The numbers that follow are not calculations or measurements: all are machine-learned estimates of what the specified method would give. Some random noise has been added.

For Al-ended aluminium diboride-type AlB2(0001) covered first with 4.3 H atoms per square nanometre and then with Al(111) (remark: this method has passed no lab check, and failed one on pairs that react), we find the ML-predicted r2SCAN+rVV10 work of separation to be 1.49 J/m2.
The ML-predicted HSE06 prediction for the pair stabilization energy (energy saved by combining two neutral defects into a neutral complex) of TiO2 (P42/mnm) with an interstitial vanadium atom sitting right next to one N atom in place of a host O atom is 3.25 eV.
Result for the NiAl(110)/Mo5Si3(101) (W5Si3 structure) interface with 13.5 atoms of C per square nanometre (remark: this method has passed no lab check, and failed one on pairs that react), ML-predicted r2SCAN+rVV10 level, relaxed separation energy per unit area: 2.41 J/m².
Using ML-predicted r2SCAN, we find that the minimum segregation energy (interface minus semiconductor interior, at the most favourable site) for amorphous Hf0.6Mg0.4O1.6 on Si(001) with F at an interstitial site at the interface (remark: an idealized interface; a learned potential made the glass) is -1.4 eV.
According to ML-predicted HSE06, the pairwise binding energy for the nearest-neighbour configuration of the Fe interstitial and vanadium on the Ge sublattice in SiGe (remark: all defects neutral) equals about 1.51 eV.
Note that the ML-predicted HSE06 neutral-interstitial binding energy for the Au interstitial trapped by a vacancy decorated with one Sb on adjacent substitutional sites in Ge is about 4.4 eV.
The incremental binding energy (separate cluster and interstitial minus the combined complex, all neutral) for a single Na interstitial bound to a vacant site bordered by one N in substitutional positions in germanium, according to ML-predicted HSE06, is about 2.61 eV.
The binding energy (separated minus paired, all defects neutral) that ML-predicted HSE06 assigns to the 1NN complex of a single Zr interstitial with one B atom in an interstitial position in SiGe is 1.9 eV.
For the Au_i defect placed at the Gd3Si5-on-Ge(110) interface (remark: an idealized interface), the ML-predicted r2SCAN segregation energy (minimum dopant energy over interface sites minus its energy within the semiconductor) is -3.08 eV.
ML-predicted HSE06 neutral complex binding energy for the Cu interstitial and the Ag_i defect in adjacent positions in the Al2O3 (C2/m) lattice: about 0.3 eV.
We report the ML-predicted r2SCAN energy of segregation (dopant at the optimal interface site minus dopant in the semiconductor) for the Bi/Ge(001) interface with an interstitial C atom (remark: an idealized interface) as about -1.6 eV.
The entry for one Co atom in place of a host Si atom and a vacancy on neighbouring sites in Si (Fd-3m) records the ML-predicted HSE06 defect binding energy (pair and separate parts all uncharged, positive means bound) as about 2.2 eV.
For one Li atom in an interstitial position in the interfacial region of Sn/Ge(111) (remark: an idealized interface), the dopant segregation energy expected from ML-predicted r2SCAN is -0.5 eV.
Here the trapping energy (energy released when the neutral cluster binds one more neutral interstitial) for a single Al4V defect in Si (Fd-3m) with W at an interstitial site attached is given by ML-predicted HSE06 as 2.6 eV.
